Estimates, from a fitted model

ML-estimated band gap [eV]
Li2MgGeS4: 3.43
SiI3.97Br0.03 (#205): 3.13
K2Zn3Ge2S8: 3.23
Ag2O0.2S0.8: 1.12
In1.99Cu0.02Se2.98: 1.65
K3Sm2As3O12 (C2/c): 4.93
Cs3BI6: 3.39
Lu0.27Tb0.73VO4: 3.55
Sn0.8Cu0.2S2: 1.36
FeOGaS2: 1.64
Ca2NiSi2O7: 5.19
MgAg2SnO4: 2.50
Co0.08Mg0.92NiF4: 5.38
CuRhS2: 1.00
SnSe0.87S0.1I0.0288Br0.0012: 0.92
V2SeO6: 1.57
Li2Zn3S4: 3.71
GaP0.96As0.04: 2.21
Li2ZnSiO4: 6.12
Zn0.4Mg0.6Ga2O4: 4.84
NaAlS2: 4.34
Ag0.7Li0.3RhO2: 1.74
GeTe0.2Se0.8: 0.75
GaAs0.71Bi0.29: 0.41